At the ML-r2SCAN+rVV10 level, TaTe$_{8}$Ti$_{3}$ (space group R-3m) (remark: probably metallic, and in good metals electrons carry most of the heat) shows a minimum lattice thermal conductivity of 0.363 W/mK.
According to ML-r2SCAN, Ga$_{2}$InRh (space group Cmcm) has a universal anisotropy index A^U of 1.41.